Learned estimates of DFT results for materials that may not exist:

ML-r²SCAN+rVV10 predicts that the V_Si (q = 0) defect in Cs2SiP2 in Ibam (Si-rich growth conditions) has a defect formation energy of 2.99 eV.
ML-r²SCAN+rVV10 gives amorphous Si51Ga30Cr13Ba6 oxide (remark: a learned potential made the glass) a Young's modulus (Y) of 62 GPa.